Machine-learning estimates, not calculations

Crystal, Case, Theory, Remark, CBM-referenced depth of ε(-2/-3) [eV]
monoclinic HfO2, interstitial Fe atom immediately neighbouring Y at a site normally held by Hf, ML-HSE06, shallow levels aren't counted, 0.01